ML-r2SCAN with HSE06 band edges gives ScGe/GaN (0001) (remark: this method failed a lab check) a ΦBn of 0.8 eV.

ML-r2SCAN with HSE06 band edges predicts that HfRh3 on AlGaN2(000-1) (remark: this method failed a lab check) has a ΦBn of 2.0 eV.

ML-r2SCAN with HSE06 band edges gives Ru₂P/CdS (101̄0) (remark: this method failed a lab check) a ΦBn of 0.3 eV.

ML-r2SCAN with HSE06 band edges predicts that YPt₂/Cd₂SeTe (001) (remark: this method failed a lab check) has a ΦBn of -0.2 eV.

ML-r2SCAN with HSE06 band edges gives AuCu/Si (110) (remark: this method failed a lab check) a ΦBn of 0.7 eV.

ML-r2SCAN with HSE06 band edges predicts that Mo₅Si₃/SiGe (001) (remark: this method failed a lab check) has a ΦBn of 0.7 eV.

ML-r2SCAN with HSE06 band edges predicts that Fe/AlGaN₂ (0001) (remark: this method failed a lab check) has a ΦBn of 1.9 eV.

ML-r2SCAN with HSE06 band edges gives YGa₆/In₂AsP (110) (remark: this method failed a lab check) a ΦBn of -0.2 eV.

ML-r2SCAN with HSE06 band edges gives Co₂Si/ZnS (001) (remark: this method failed a lab check) a ΦBn of 1.5 eV.

ML-r2SCAN with HSE06 band edges predicts that ScPd2Ga on AlGaSb2(110) (remark: this method failed a lab check) has a ΦBn of 0.3 eV.

ML-r2SCAN with HSE06 band edges gives Mo₃Os/β-Ga₂O₃ (001) (remark: this method failed a lab check) a ΦBn of 0.3 eV.

ML-r2SCAN with HSE06 band edges gives Mo2C on InAs(110) (remark: this method failed a lab check) a ΦBn of -0.6 eV.